KCoO2 (P63/mmc) by ML-r2SCAN+U -> estimated dE_g^dir/d ln V -1.40 eV
VPtO5 (P4/n) by ML-r2SCAN+U+rVV10 -> spacing between the uppermost valence band and the next one of like spin 0.007 eV